BaMg2Pt6Ga3 (C222), (011) surface | ML-r²SCAN | surface energy 1.13 J m-2
trigonal TiV8Nb3 (P3m1), (01-12) surface plane | ML-r²SCAN | surface energy 2.64 J m-2
monoclinic C4H4N2 (P21/c), (10-1) surface plane | ML-r²SCAN | surface energy 0.12 J m-2
ScCo2BeB2 (P6/mmm), (21-31) surface | ML-r²SCAN | surface energy 2.46 J m-2
tetragonal Ga2TeSe2 (I41md), (110) surface plane | ML-r²SCAN | surface energy 0.44 J m-2
orthorhombic Na2TlBO3 (Pmmn), (001) surface plane | ML-r²SCAN | surface energy 0.21 J m-2
PbVO4(OH) (Pnma), (001) surface | ML-r²SCAN+U+rVV10 | surface energy 0.46 J m-2
orthorhombic Ni3AsP (Cmmm), (111) surface plane | ML-r²SCAN+D4 | surface energy 0.97 J m-2
LiSc3O4 (I4/mmm), (101) surface | ML-r²SCAN+rVV10 | surface energy 1.60 J m-2
tetragonal HfTe2O8 (I4122), (411) surface plane | ML-r²SCAN | surface energy 0.98 J m-2
tetragonal SrZn2SnSi (I4mm), (100) surface plane | ML-r²SCAN | surface energy 0.69 J m-2
rhombohedral LiTaO3 (R3c), (01-12) surface plane | ML-r²SCAN | surface energy 1.28 J m-2
trigonal MgNb2N2 (P-3m1), (0001) surface plane | ML-r²SCAN | surface energy 1.57 J m-2
rhombohedral Bi2CdMnO6 (R3), (01-15) surface plane | ML-r²SCAN+U | surface energy 0.83 J m-2
La2Pt6P3 (P-62m), (11-21) surface | ML-r²SCAN | surface energy 1.04 J m-2
triclinic CaTi2Mn9Ir17 (P-1), (110) surface plane | ML-r²SCAN+rVV10 | surface energy 2.59 J m-2
rhombohedral Zr6Fe7 (R-3m), (20-25) surface plane | ML-r²SCAN | surface energy 2.22 J m-2
triclinic Ca4Be3Zn2Cd6HgSe16 (P1), (001) surface plane | ML-r²SCAN+rVV10 | surface energy 0.54 J m-2
cubic Cd6GeO8 (Fm-3m), (110) surface plane | ML-r²SCAN | surface energy 1.07 J m-2
Sc2Pd3TiGa2 (P3m1), (0001) surface | ML-r²SCAN | surface energy 1.45 J m-2
tetragonal LiCu7Sc8Te16 (I-4), (110) surface plane | ML-r²SCAN | surface energy 0.37 J m-2
GaHf3P2 (P63/mmc), (10-10) surface | ML-r²SCAN | surface energy 1.38 J m-2
tetragonal CeZr2S (P42/n), (121) surface plane | ML-r²SCAN | surface energy 1.25 J m-2
triclinic Ca15Fe(BO3)(SO3)15 (P-1), (010) surface plane | ML-r²SCAN | surface energy 0.47 J m-2